In place of calculations or measurements, all entries below give a machine-learned model's estimate of what the named method would yield. Some random noise has been added.

For a cluster of two Te substituted next to a vacancy in diamond-cubic Ge with interstitial Cr attached (remark: all defects neutral), the estimated HSE06 binding energy of the added interstitial is about 1.84 eV.
The estimated HSE06 number for the full dissociation energy (cost of separating the cluster into a vacancy and individual dopants, all neutral) of the Sb2PV cluster in Si is about 4.76 eV.
The table lists the estimated HSE06 association energy for neutral pair from neutral constituents (positive = bound) for S$_{\mathrm{i}}$-Au$_{\mathrm{i}}$ in α-Ge as 1.5 eV.
Density functional theory with estimated HSE06 puts the sequential binding energy (energy with which the preformed neutral cluster holds one further neutral interstitial) for the defect in silicon made by adding W at an interstitial site to a monovacancy with three Te substituted in its first shell at 1.0 eV.
The table lists the estimated HSE06 full dissociation energy (cost of separating the cluster into a vacancy and individual dopants, all neutral) for a cluster of one In and three Sb substituted next to a vacancy in silicon-I as 6.3 eV.
We consider the complex formed by a substitutional carbon impurity at the silicon site and a substitutional nickel impurity at the silicon site (CSi–NiSi) in zinc blende Si0.5Ge0.5 (ordered mixed crystal), for which the estimated HSE06 complex binding energy (neutral defects, positive if bound) is 0.0 eV.
Note on a nearest-neighbor Cr_i–C_i pair in zinc-blende Si0.5Ge0.5 (ordered alloy phase): pairing energy (neutral defects, positive means attraction) with estimated HSE06 is about 1.8 eV.
If estimated HSE06 is used for a vacancy decorated with three B and one Be on adjacent substitutional sites in diamond cubic Si (Fd-3m) (remark: all defects neutral), the resulting total vacancy-dopant binding energy is about 3.1 eV.
When a vacant site bordered by one B and two Sb in substitutional positions in diamond-cubic Ge (Fd-3m) is treated with estimated HSE06, the full dissociation energy (cost of separating the cluster into a vacancy and individual dopants, all neutral) is 3.2 eV.
